Surrogate-model predictions for real and hypothetical materials (not simulated directly):

- C5H6BrNO4S [#14]: ML-r2SCAN+rVV10 conduction-band effective mass 7.1 m_e
- HfZrSnO6 [P42nm], Zr on Sn's site: ML-HSE06 (remark: further charges may be stable) (0/+1) charge transition level above the VBM 0.35 eV
- CaTiO3/KNbO3 on SrTiO3(001): an ML model of a dielectric-dependent hybrid + SOC (remark: this method failed a lab check) ΔEv (CaTiO3 relative to KNbO3) 0.05 eV
- Mg2Gd(BO3)2Cl [P21/m]: ML-r2SCAN conduction-band effective mass 18.5 m_e
- Rh dissolved in Cu at 850 K: ML-r2SCAN free energy of solute segregation to grain boundaries -0.13 eV
- Pt2Sn2TeS [P21]: ML-HSE06 estimated electronic band gap 0.47 eV
- Fe5N3 [I4/mcm]: ML-r2SCAN formation energy 0.03 eV/atom
- Sc4NO [Pnc2]: ML-r2SCAN electron-phonon resistivity at 300 K 106 μΩ·cm